According to ML-r2SCAN+rVV10 with HSE06 band edges, N on Te's site in Sr2HfTe4 (Pbam) (in the growth that favours it most) (remark: further charges may be stable) has a formation energy with Fermi level in mid gap of 1.54 eV.
At the ML model of the study of a defect (r2SCAN, against HSE06's band edges) level, Mn_Sn in SnBe2GeAs4 (#82) (remark: further charges may be stable) shows a defect's formation energy in mid-gap, under the growth that favours it of 0.73 eV.
At the ML model of the study of a defect (r2SCAN, against HSE06's band edges) level, Na_i in Hf2GeSiO8 (#82) (remark: further charges may be stable) shows a defect's formation energy in mid-gap, under the growth that favours it of 4.39 eV.
According to ML-r2SCAN with HSE06 band edges, Ge_N in H14C21SI2N4 (#19) (under the most favorable growth conditions for the defect) (remark: further charges may be stable) has a formation energy with Fermi level in mid gap of 2.87 eV.
At the ML-r2SCAN with HSE06 band edges level, v_Nb in NbLi5O5 (#2) (under the most favorable growth conditions for the defect) (remark: further charges may be stable) shows a formation energy with Fermi level in mid gap of 3.72 eV.
At the ML-r2SCAN with HSE06 band edges level, N_O in monocalcium gallate (CaGa2O4) (#74) (under the most favorable growth conditions for the defect) (remark: further charges may be stable) shows a formation energy with Fermi level in mid gap of 2.35 eV.
According to ML-r2SCAN with HSE06 band edges, Au vacancy in Ca4AuSb3 (P-31m) (in the growth that favours it most) (remark: further charges may be stable) has a formation energy with Fermi level in mid gap of 0.26 eV.
At the ML-r2SCAN with HSE06 band edges level, F vacancy in Ru3O3F8 (C2/c) (in the growth that favours it most) (remark: further charges may be stable) shows a formation energy with Fermi level in mid gap of 0.78 eV.
According to an ML model of the study of a defect (r2SCAN, against HSE06's band edges, with one trapped carrier's self-interaction removed), F on Se's site in LiPb3SiSe4Br3 (P63) (remark: further charges may be stable) has a defect's formation energy in mid-gap, under the growth that favours it of 0.87 eV.
According to ML-r2SCAN+rVV10 with HSE06 band edges, interstitial Cd in Cd3ZnSe4 (P-43m) (in the growth that favours it most) (remark: further charges may be stable) has a formation energy with Fermi level in mid gap of 0.77 eV.
According to an ML model of the study of a defect (r2SCAN, against HSE06's band edges), N_S in ZnMg2S3 (#9) (remark: further charges may be stable) has a defect's formation energy in mid-gap, under the growth that favours it of 1.79 eV.
At the ML-r2SCAN with HSE06 band edges level, H_i in AlInP2 (#115) (under the most favorable growth conditions for the defect) (remark: further charges may be stable) shows a formation energy with Fermi level in mid gap of 1.95 eV.